{"compound": "triclinic O7PdSm4", "space_group": "P-1, triclinic", "method": "ML-DFT-r2SCAN", "hole effective mass mh* [m_e]": 3.4}
{"compound": "orthorhombic LaO2STm", "space_group": "Cmcm, orthorhombic", "method": "ML-DFT-r2SCAN", "hole effective mass mh* [m_e]": 1.11}
{"compound": "triclinic C16H18N4Na2O12In2", "space_group": "P-1, triclinic", "method": "ML-r²SCAN+rVV10", "hole effective mass mh* [m_e]": 12.5}
{"compound": "cubic Al2AsHgN3", "space_group": "Fd-3m, cubic", "method": "ML-DFT-r2SCAN", "hole effective mass mh* [m_e]": 0.61}
{"compound": "orthorhombic Na6O4Sr", "space_group": "Pnna, orthorhombic", "method": "ML-DFT-r2SCAN", "hole effective mass mh* [m_e]": 8.7}
{"compound": "K3NaPuPa3O16", "space_group": "P1", "method": "ML-DFT-r2SCAN", "hole effective mass mh* [m_e]": 5.4}
{"compound": "Cs7SrCdBi7S16", "space_group": "Cm", "method": "ML-r²SCAN+rVV10", "hole effective mass mh* [m_e]": 1.36}
{"compound": "rhombohedral Br6GeK2Sn", "space_group": "R3, rhombohedral", "method": "ML-r²SCAN+rVV10", "hole effective mass mh* [m_e]": 0.299}
{"compound": "Rb2LiInF6", "space_group": "Fm-3m", "method": "ML-DFT-r2SCAN", "hole effective mass mh* [m_e]": 5.3}
{"compound": "triclinic Hf3Li4Mg24O40Zn8", "space_group": "P1, triclinic", "method": "ML-DFT-r2SCAN", "hole effective mass mh* [m_e]": 3.22}
{"compound": "monoclinic F8TeTi", "space_group": "P21, monoclinic", "method": "ML-DFT-r2SCAN", "hole effective mass mh* [m_e]": 7.1}
{"compound": "RbEr(SeO3)Br2", "space_group": "P21/c", "method": "ML-DFT-r2SCAN", "hole effective mass mh* [m_e]": 8.5}
{"compound": "LaMgTiN3", "space_group": "Pnma", "method": "ML-DFT-r2SCAN", "hole effective mass mh* [m_e]": 1.00}
{"compound": "tetragonal AsCs3F10Mg", "space_group": "I4/mcm, tetragonal", "method": "ML-DFT-r2SCAN", "hole effective mass mh* [m_e]": 6.4}
{"compound": "rhombohedral Ca3LiO6Sb", "space_group": "R-3c, rhombohedral", "method": "ML-DFT-r2SCAN", "hole effective mass mh* [m_e]": 3.01}
{"compound": "triclinic ClLiO6Pt", "space_group": "P-1, triclinic", "method": "ML-DFT-r2SCAN", "hole effective mass mh* [m_e]": 4.8}
{"compound": "monoclinic Ag2S3Si", "space_group": "Cc, monoclinic", "method": "ML-DFT-r2SCAN", "hole effective mass mh* [m_e]": 1.62}
{"compound": "rhombohedral In2MgO10Ti4", "space_group": "R-3, rhombohedral", "method": "ML-r²SCAN+U", "hole effective mass mh* [m_e]": 1.17}
{"compound": "GeSi15", "space_group": "P-1", "method": "ML-DFT-r2SCAN", "hole effective mass mh* [m_e]": 0.34}
{"compound": "KSr2AcLaTlCl12", "space_group": "P-1", "method": "ML-r²SCAN+rVV10", "hole effective mass mh* [m_e]": 4.9}
{"compound": "monoclinic GdLi12O32V8Y3", "space_group": "P21/m, monoclinic", "method": "ML-r²SCAN+U", "hole effective mass mh* [m_e]": 9.6}
{"compound": "orthorhombic Bi3EuF4O4", "space_group": "Pmm2, orthorhombic", "method": "ML-r²SCAN+rVV10", "hole effective mass mh* [m_e]": 3.21}
{"compound": "tetragonal C18H12MnNO7", "space_group": "P-4, tetragonal", "method": "ML-r²SCAN+rVV10", "hole effective mass mh* [m_e]": 28.9}
{"compound": "C12H14N4O6Pd", "space_group": "P-1", "method": "ML-r²SCAN+rVV10", "hole effective mass mh* [m_e]": 12.4}
{"compound": "Na2MnGe2S6", "space_group": "P4/mmm", "method": "ML-HSE06 with spin-orbit coupling where it matters, averaged at 300 K, over all directions", "average hole effective mass (HSE06) [m_e]": 3.5}
{"compound": "InSbF6", "space_group": "C2/m", "method": "ML-DFT-r2SCAN", "hole effective mass mh* [m_e]": 1.34}
{"compound": "MgTiO3", "space_group": "R3c", "method": "ML-DFT-r2SCAN", "hole effective mass mh* [m_e]": 3.07}
{"compound": "tetragonal I4OTl6", "space_group": "P4/mnc, tetragonal", "method": "ML-r²SCAN+rVV10", "hole effective mass mh* [m_e]": 0.53}
{"compound": "orthorhombic Ba2H8Hf", "space_group": "Pnma, orthorhombic", "method": "ML-DFT-r2SCAN", "hole effective mass mh* [m_e]": 1.90}
{"compound": "orthorhombic FOY", "space_group": "Pnma, orthorhombic", "method": "ML-DFT-r2SCAN", "hole effective mass mh* [m_e]": 2.15}
{"compound": "monoclinic OS2Sb2", "space_group": "C2/m, monoclinic", "method": "ML-r²SCAN+rVV10", "hole effective mass mh* [m_e]": 1.13}
{"compound": "monoclinic F7InMn", "space_group": "P21/m, monoclinic", "method": "ML-r²SCAN+U", "hole effective mass mh* [m_e]": 11.2}